Machine-learning estimates, not calculations

| Compound | Functional | Remark | Result |
|---|---|---|---|
| Co (0001) bonded to MgB-terminated MgB<sub>2</sub> (10−14) (aluminium diboride type) | ML-predicted r2SCAN+rVV10 | this method has passed no lab check, and failed one on pairs that react | interfacial cleavage energy 3.16 J/m² |
| face-centered cubic Pt (111)/tetragonal TaO<sub>2</sub> (110) stack | ML-predicted r2SCAN+rVV10 | - | work of separation (WoS) 2.32 J/m² |